# Properties predicted by machine learning

Q: What does ML-r2SCAN+rVV10 give for a single S ↔ Se site swap in ordered PbSe0.25S0.75 (space group P321) (charge: 0)?
A: The energy to exchange two nearby atoms is -0.08 eV.

Task: estimate the ML-r2SCAN+rVV10 result for R-3m RbSmO2(10-14) on Fm-3m K2Se(110), fit 2 (remark: this method failed a lab check).
Answer: work of separation 0.41 J/m²

Q: What does ML-r2SCAN+rVV10 give for the (111) surface of Br3NaTl (space group Fm-3m)?
A: The surface energy is 0.18 J/m2.

Task: estimate the ML-r2SCAN+rVV10 result for As2Te3(100)/BaAl2Te4(100) (remark: this method failed a lab check).
Answer: work of separation 0.19 J/m²

Q: What does ML-r2SCAN meta-GGA give for Cs2F5NbO (space group I4mm)?
A: The mean electron mass is 21.5 m_e.

Q: What does ML-RPBE give for the (001) surface of Co2TlTe (space group P4mm)?
A: The adsorption energy of CO by RPBE is -0.09 eV.

Q: What does ML-r2SCAN meta-GGA give for C7Nb2Sn3Zr10 (space group P3m1)?
A: The estimated band gap is 0.00 eV.

Task: estimate the ML-r2SCAN meta-GGA result for the (20-21) surface of C6La (space group P6_3/mmc).
Answer: work function 2.96 eV

Task: estimate the ML-r2SCAN0 result for CuGdOTe (space group P4/nmm).
Answer: static permittivity 17.6

Task: estimate the ML-HSE06 hybrid DFT result for the (100) surface of AgBaLaO3 (space group P2_1/m) (from the bulk band edges).
Answer: ionization energy 4.26 eV

Task: estimate the ML-r2SCAN+rVV10 with HSE06 band edges result for a H interstitial defect in Ge3SSeTe (space group P3m1) (in the growth that favours it most) (remark: further charges may be stable).
Answer: formation energy with Fermi level in mid gap 1.41 eV

Task: estimate the ML model of a dielectric-dependent hybrid + SOC result for the LaScO3/BaSnO3 interface (substrate: KNbO3(001)) (remark: this method failed a lab check).
Answer: hole barrier from the first layer into the second 0.65 eV

Task: estimate the ML-r2SCAN meta-GGA result for Ir and Zn on each other's sites in Ca7LaMg3Zn21Ir8 (space group Cmcm) (charge: 0).
Answer: energy to exchange two nearby atoms 0.36 eV

Q: What does ML-r2SCAN meta-GGA give for GaI2Pd5 (space group I4/mmm)?
A: The phonon-limited resistivity at 300 K is 62 μΩ cm.

Task: estimate the ML-r2SCAN+rVV10 result for bilayer HfSbI (remark: this method failed a lab check).
Answer: work of separation 0.287 J/m²

Task: estimate the ML-r2SCAN meta-GGA result for ordered Ga0.5Al0.5PO4 (space group P-1).
Answer: bulk modulus 115 GPa